Machine-learning estimates, not calculations

AgSbF6(100)/KCl(100) was studied in ML-predicted r2SCAN+rVV10, where its work of separation (WoS) equals 0.5 J/m2.